Output of a DFT surrogate for possibly hypothetical materials

* LaTi15Co6Ge3As13 (P2_1/m, no. 11): ML-PBEsol B_0 147 GPa
* protoenstatite (MgSiO3), Pt interstitial: an ML model of the study of a defect (r²SCAN, against HSE06's band edges) (remark: further charges may be stable) defect formation energy (DFE) with E_F at the center of the band gap, under defect-favoring growth conditions 4.97 eV
* tetragonal ThOS (001) on trirutile Bi2MgO6 (100): ML-r²SCAN+rVV10 with HSE06 band edges VBO (ThOS − Bi2MgO6) 1.39 eV
* interface between La (111) and Ca-terminated CaSnO3 (010) (orthorhombic perovskite structure): ML-r²SCAN+rVV10 (remark: this method failed a lab check) work of separation 1.58 J m-2
* Li2MgNi4 (P63/mmc), (0001) surface: ML-r2SCAN work function 3.06 eV
* B19 MoPt(101) surface: ML-r2SCAN work function 4.68 eV
* Sr2Nb2TeO10 (Pbca, no. 61), Sr vacancy migration, ion charge: 2, path: the easiest: ML-r²SCAN on a learned potential's paths diffusion barrier 1.68 eV
* junction between Ga0.375Al0.625N and In0.25Al0.125Ga0.625N, coherently strained to (0001)-oriented GaN: ML-HSE06 with spin–orbit coupling (remark: this method failed a lab check) CBO (In0.25Al0.125Ga0.625N − Al0.625Ga0.375N) -1.25 eV